Estimates, from a fitted model

Each compound, then its ML-estimated lattice constant a [Å]
cubic C₆PtTm₂ (Fm3̄m, #225) 6.067
cubic ZnSc₂S₁.₃₂Se₂.₆₈ (Fd3̄m, #227) 10.52
R-3m Li5Ga0.01Sn1.99 4.713
P-62m BaNaN 6.62
Pm-3m Mn3PdP 4.444
rhombohedral C₂MnO₆Tl₂ (R3̄m, #166) 5.854
P-6c2 KNb(TiO3)3 6.98
I41/amd Cs2Sn0.94Cu0.06As2O8 8.72